Estimates from a network trained on simulations (not calculations).

Calculations on Cu2RhO2F (No. 160) with ML-r²SCAN shifted to the HSE06 gap yield a refractive index at long wavelengths of 2.79. Calculations on Cs2CaAs2 (No. 139) with ML-r²SCAN shifted to the HSE06 gap yield a refractive index at long wavelengths of 2.44. With ML-r²SCAN+rVV10 shifted to the HSE06 gap, we obtain for C16H20ZnCuN (No. 2) a refractive index at long wavelengths of 1.78. Calculations on BaCaH2ClO2F (No. 9) with ML-r²SCAN+U+rVV10 shifted to the HSE06 gap yield a refractive index at long wavelengths of 1.64. Calculations on Fr2KBr3 (No. 164) with ML-r²SCAN+rVV10 shifted to the HSE06 gap yield a refractive index at long wavelengths of 1.64. Calculations on N36H42Cr (No. 5) with ML-r²SCAN+rVV10 shifted to the HSE06 gap yield a refractive index at long wavelengths of 1.73. With ML-r²SCAN shifted to the HSE06 gap, we obtain for SrGd4Cd2O9 (Pmc21) a refractive index at long wavelengths of 2.02. Calculations on Sr4Mn3AmO12 (No. 166) with ML-r²SCAN+U shifted to the HSE06 gap yield a refractive index at long wavelengths of 2.25. Calculations on SrMo2O5(SeO3)2 (No. 2) with ML-r²SCAN+rVV10 shifted to the HSE06 gap yield a refractive index at long wavelengths of 2.06. With ML-r²SCAN shifted to the HSE06 gap, we obtain for GdNb3O9 (No. 11) a refractive index at long wavelengths of 2.25. Calculations on ThP2S6 (No. 84) with ML-r²SCAN shifted to the HSE06 gap yield a refractive index at long wavelengths of 2.27. With ML-r²SCAN+rVV10 shifted to the HSE06 gap, we obtain for C14H11IN2S (P-1) a refractive index at long wavelengths of 1.91. Calculations on Ca4N2ICl (No. 166) with ML-r²SCAN+rVV10 shifted to the HSE06 gap yield a refractive index at long wavelengths of 2.15. Calculations on AgBiP2S7 (P21/c) with ML-r²SCAN+rVV10 shifted to the HSE06 gap yield a refractive index at long wavelengths of 2.60. Calculations on KGeClF2 (No. 8) with ML-r²SCAN+rVV10 shifted to the HSE06 gap yield a refractive index at long wavelengths of 1.68. Calculations on RbK5Cl6 (C2/m) with ML-r²SCAN+rVV10 shifted to the HSE06 gap yield a refractive index at long wavelengths of 1.540. With ML-r²SCAN+U+rVV10 shifted to the HSE06 gap, we obtain for Ti2UCl6 (No. 12) a refractive index at long wavelengths of 2.20. Calculations on CsMgScCl6 (No. 5) with ML-r²SCAN+U+rVV10 shifted to the HSE06 gap yield a refractive index at long wavelengths of 1.64. Calculations on GaB2N3 (Cc) with ML-r²SCAN shifted to the HSE06 gap yield a refractive index at long wavelengths of 2.15. Calculations on AgBi5S8 (F-43m) with ML-r²SCAN+rVV10 shifted to the HSE06 gap yield a refractive index at long wavelengths of 3.08. With ML-r²SCAN+rVV10 shifted to the HSE06 gap, we obtain for ScAgTe2 (No. 113) a refractive index at long wavelengths of 3.45. Calculations on SiAs2 (P21/c) with ML-r²SCAN shifted to the HSE06 gap yield a refractive index at long wavelengths of 3.17. With ML-r²SCAN+rVV10 shifted to the HSE06 gap, we obtain for Ba4CaSe5 (No. 166) a refractive index at long wavelengths of 2.21. Calculations on CaSnO2 (No. 31) with ML-r²SCAN+rVV10 shifted to the HSE06 gap yield a refractive index at long wavelengths of 2.32.